Estimated by a model fitted to DFT

Compound	Space group	System	Method	Remark	Result
zinc-blende GaP	F-43m	nearest-neighbor pair of an extra, interstitial H atom and an Al atom occupying a Ga site	surrogate HSE06	-	pair binding energy at total charge +1 0.11 eV
wurtzite GaN	-	Cl_N-Zn_Ga complex	ML-estimated HSE06	-	energy released by the reaction Cl_N(+2) + Zn_Ga(-1) → Cl_N–Zn_Ga(+1) 1.54 eV
baddeleyite-type HfO2	-	substitutional Se on the O site next to the O monovacancy	surrogate HSE06	shallow levels aren't counted	transition level below conduction band (+6/+4) 5.2 eV
alpha-Al2O3	R-3c	interstitial Mn next to interstitial N	surrogate HSE06	-	pair binding energy at total charge +2 1.42 eV
wurtzite BeO	P63mc	substitutional Fe on the Be site as a nearest neighbour of Cl occupying one O site	ML-predicted HSE06	-	pair binding energy for a Fermi level at the conduction band's bottom 0.87 eV
zinc-blende AlAs	-	interstitial K next to interstitial N	ML-HSE06	-	binding energy (positive if they attract) (between neutral defects) 2 eV
beta-Si3N4	-	nearest-neighbor pair of a Na_i interstitial and an extra, interstitial hydrogen atom	ML-HSE06	shallow levels aren't counted	thermodynamic charge transition level (+2/0) from the valence band 2.41 eV
wurtzite AlN	P63mc	nearest-neighbour configuration of interstitial Li and an empty Al lattice site	surrogate HSE06	shallow levels aren't counted	transition level for 0/-1 relative to the VBM 1.65 eV
BN	F-43m	Y at a B site beside Si at a B site	ML-predicted HSE06	-	binding energy for Si_B(+1) + Y_B(0) → Si_B–Y_B(+1) 0.01 eV
Si	Fd-3m	Lu migration by the vacancy mechanism, diamond-cubic, on Si's site, paired with a vacancy of Si, charge 0	ML-r2SCAN	-	migration energy 2.64 eV
C	Fd-3m	S atom at an interstitial site in the +1 charge state, diamond-cubic	ML-r2SCAN	-	migration enthalpy 2.29 eV
bixbyite In2O3	-	Zn on In's site next to interstitial N	ML-estimated HSE06	-	pair binding energy (Zn_In(-1) + N_i(+2) → Zn_In–N_i(+1)) 1.73 eV
4H-SiC	P63mc	Zn on C's site next to interstitial C	ML-estimated HSE06	-	neutral binding energy 3.51 eV
hexagonal La2O3	-	C on La's site next to interstitial C	ML-predicted HSE06	-	binding energy of the -3 complex 3.21 eV
SnO2	P42/mnm	migration of interstitial Ge, rutile, charge 0	surrogate HSE06	-	diffusion barrier 0.68 eV
TiO2	I41/amd	Zn interstitial [+3], anatase	ML-HSE06	-	migration energy 0.99 eV
zinc-blende GaAs	-	nitrogen replacing an arsenic atom beside substitutional hafnium on the gallium sublattice	ML-HSE06	-	binding energy for Hf_Ga(+1) + N_As(0) + e⁻ → Hf_Ga–N_As(0) 0.42 eV
zinc-blende SiGe	-	O_Ge-F_i complex, an ordered alloy	surrogate HSE06	-	binding energy for O_Ge(+2) + F_i(-1) → O_Ge–F_i(+1) 2.4 eV
Ge	Fd-3m	mobile interstitial O carrying total charge -2, diamond-cubic	ML-HSE06	-	kinetic barrier to long-range diffusion 1.33 eV
rutile GeO2	-	Fe interstitial in charge state +3	ML-estimated r2SCAN	-	hopping barrier for long-range diffusion 0.77 eV
crystalline InGaZnO4, with Ga and Zn ordered in rows	-	B on Ga's site next to Hf on In's site	ML-HSE06	-	binding energy of the complex formed via B_Ga(+1) + Hf_In(+1) → B_Ga–Hf_In(+2) -0.14 eV
bixbyite Y2O3	-	B on Y's site next to Hf on Y's site	estimated HSE06	-	charge-conserving binding energy for B_Y(0) + Hf_Y(+1) → B_Y–Hf_Y(+1) 0.36 eV
ZrO2	P21/c	Te on O moving with a neighbouring V_O in charge state 0, monoclinic	ML-estimated r2SCAN	-	kinetic barrier to long-range diffusion 3.05 eV
Hf0.5Zr0.5O2 in hafnia's polar orthorhombic form, with Hf and Zr in alternate (001) planes	-	one W atom in place of a host Hf atom and Na on the Zr sublattice on neighbouring sites	estimated HSE06	-	pair binding energy (Na_Zr(0) + W_Hf(+2) → Na_Zr–W_Hf(+2)) 0.41 eV